## GaBAs2 in #136, As antisite on the Ga site (AsGa)
ML-r²SCAN with HSE06 band edges results
remark: further charges may be stable
transition level above valence band (+1/0): 0.41 eV

## Ba2TiO4 in P21/c, Nb on Ti's site
ML-DFT-HSE06 results
remark: further charges may be stable
transition level above valence band (+1/0): 4.63 eV

## ordered Hf0.875Zr0.125O2 in #1, substitutional Al impurity at the Hf site (AlHf)
ML-DFT-HSE06 results
remark: further charges may be stable
transition level above valence band (+1/0): 0.72 eV

## ordered SiSe1.5S0.5 in #8, substitutional P impurity at the Si site (PSi)
ML-DFT-HSE06 results
remark: further charges may be stable
transition level above valence band (+1/0): 1.53 eV

## SrGa2As2 in #10, substitutional O impurity at the As site (OAs)
ML-r²SCAN with HSE06 band edges results
remark: further charges may be stable
transition level above valence band (+1/0): 0.21 eV

## Ag2MoO4 in #111, substitutional F impurity at the O site (FO)
ML-DFT-HSE06 results
remark: further charges may be stable
transition level above valence band (+1/0): 1.95 eV

## GaAu3N4 in #8, substitutional Ho impurity at the Au site (HoAu)
ML-DFT-HSE06 results
remark: further charges may be stable; 4f levels left out
transition level above valence band (+1/0): 1.07 eV

## CaAl2Te4 in #125, substitutional Mn impurity at the Al site (MnAl)
ML-r²SCAN+rVV10 with HSE06 band edges results
remark: further charges may be stable
transition level above valence band (+1/0): 0.20 eV

## ZnSnAs2 in #122, As self-interstitial (As(i))
ML-r²SCAN with HSE06 band edges results
remark: further charges may be stable
transition level above valence band (+1/0): 0.56 eV

## Bi(HSeO3)(SeO3) in #9, substitutional S impurity at the O site (SO)
ML-r²SCAN+rVV10 with HSE06 band edges results
remark: further charges may be stable
transition level above valence band (+1/0): 1.30 eV

## Sr2ZnO3 in #62, substitutional Pr impurity at the Sr site (PrSr)
ML-r²SCAN with HSE06 band edges results
remark: further charges may be stable; 4f levels left out
transition level above valence band (+1/0): 4.28 eV

## RbYS2 in R-3m, Cl on S's site
ML-r²SCAN+rVV10 with HSE06 band edges results
remark: further charges may be stable
transition level above valence band (+1/0): 3.19 eV

## Al2S3 in I41/amd, Cl on S's site
ML-r²SCAN with HSE06 band edges results
remark: further charges may be stable
transition level above valence band (+1/0): 2.51 eV

## Ga2GeO5 in #63, substitutional Si impurity at the Ga site (SiGa)
ML-DFT-HSE06 results
remark: further charges may be stable
transition level above valence band (+1/0): 4.63 eV

## Mg2HgBaSe4 in I-42m, In on Ba's site
ML-DFT-HSE06 results
remark: further charges may be stable
transition level above valence band (+1/0): 1.32 eV

## Ca3Mg3Te2O12 in R3, interstitial O
ML-DFT-HSE06 results
remark: further charges may be stable
transition level above valence band (+1/0): 1.15 eV

## Hf2N2S in #71, substitutional Nb impurity at the Hf site (NbHf)
ML-r²SCAN with HSE06 band edges results
remark: further charges may be stable
transition level above valence band (+1/0): 2.09 eV

## orthorhombic Lu2Mo3O12, O self-interstitial (O(i))
ML-DFT-HSE06 results
remark: further charges may be stable
transition level above valence band (+1/0): 1.19 eV

## Be21Al4Zn7Te31S in I-42m, Te on Zn's site
ML-DD-RSH-CAM results
remark: further charges may be stable
transition level above valence band (+1/0): 0.44 eV

## Cd8Te6SeO in #160, Se antisite on the Cd site (SeCd)
ML-DFT-HSE06 results
remark: further charges may be stable
transition level above valence band (+1/0): 0.26 eV

## Be2GeSiAs4 in #82, vacancy on the Si sublattice (VSi)
ML-r²SCAN with HSE06 band edges results
remark: further charges may be stable
transition level above valence band (+1/0): 0.17 eV

## GeO2 in #136, substitutional Mn impurity at the Ge site (MnGe)
ML-DFT-HSE06 results
remark: further charges may be stable
transition level above valence band (+1/0): 0.30 eV

## Tm2OS2 in #14, substitutional Sb impurity at the O site (SbO)
ML-DFT-HSE06 results
remark: further charges may be stable; 4f levels left out
transition level above valence band (+1/0): 1.76 eV

## Tb2Ti2O5S2 in #139, substitutional vanadium impurity at the Tb site
ML-r²SCAN with HSE06 band edges results
remark: further charges may be stable; 4f levels left out
transition level above valence band (+1/0): 0.41 eV

## Cu3PSe3S in #8, substitutional Mg impurity at the Cu site (MgCu)
ML-DFT-HSE06 results
remark: further charges may be stable
transition level above valence band (+1/0): 1.10 eV

## double perovskite Sr2CaWO6 in #14, substitutional N impurity at the O site (NO)
ML-r²SCAN with HSE06 band edges results
remark: further charges may be stable
transition level above valence band (+1/0): 1.91 eV

## Nd3SbO3 in #12, substitutional N impurity at the O site (NO)
ML-r²SCAN with HSE06 band edges results
remark: further charges may be stable; 4f levels left out
transition level above valence band (+1/0): 0.01 eV

## BaSm2Si2O7F2 in #2, vacancy on the F sublattice (VF)
ML-DFT-HSE06 results
remark: further charges may be stable; 4f levels left out
transition level above valence band (+1/0): 5.43 eV

## Au2O(SeO3)2 in #32, substitutional C impurity at the O site (CO)
ML-DFT-HSE06 results
remark: further charges may be stable
transition level above valence band (+1/0): 1.16 eV

## Sc3AsSe6 in #22, vacancy on the Se sublattice (VSe)
ML-r²SCAN with HSE06 band edges results
remark: further charges may be stable
transition level above valence band (+1/0): 0.99 eV

## MgHg2S3 in #44, Hg self-interstitial (Hg(i))
ML-DFT-HSE06 results
remark: further charges may be stable
transition level above valence band (+1/0): 1.58 eV

## Te2SeO7 in #31, substitutional Cu impurity at the Te site (CuTe)
ML-DFT-HSE06 results
remark: further charges may be stable
transition level above valence band (+1/0): 0.52 eV